Predictions of a model fitted to DFT for possibly hypothetical materials.

Ta2LaKO7 in P4/mmm, No. 123 | ML-r²SCANh | formation energy: -3.26 eV/atom
a-Ge27As13Te29Se31 | ML-r²SCAN+rVV10 (remark: a learned potential made the glass) | density: 4.83 g/cm³
Er2(C2O4)(HPO3)2·4H2O in P-1, No. 2 | ML-DFT-HSE06 | electronic permittivity: 2.51
Y2In5Cu4Sn5 in Immm | ML-DFT-r2SCAN | estimated band gap: 0.00 eV
amorphous Ta53S47 oxynitride with 39% N | ML-DFT-HSE06 (remark: a learned potential made the glass) | estimated gap with tail states: 3.00 eV
Pd(100)/MoTe2 monolayer junction | ML-r²SCAN+rVV10 with HSE06 band edges (remark: this method failed a lab check) | electron barrier: 0.86 eV
SnRhS3 in P21/m, No. 11 | ML-r²SCAN+rVV10 | formation energy: -0.49 eV/atom
ScTl2LiF6(110) in Fm-3m, No. 225, from the bulk band edges | ML-DFT-HSE06 | ionization potential: 7.89 eV
InGaCaO4 in Imma, No. 74 | ML-DFT-r2SCAN | electronic permittivity: 3.73
NbV on an a-Al2O3 substrate, with 7 O/nm² at the interface | ML-DFT-r2SCAN (remark: a learned potential made the glass) | unrelaxed work of separation: 1.96 J/m²
Be3Ag4Ge3Mo2O17(10-11) in R-3m, No. 166 | ML-r²SCAN+U | ionization potential: 6.24 eV
CuInS2(110) with a BeO(10-10) overlayer | ML-r²SCAN+rVV10 (remark: this method failed a lab check) | work of separation: 0.55 J/m²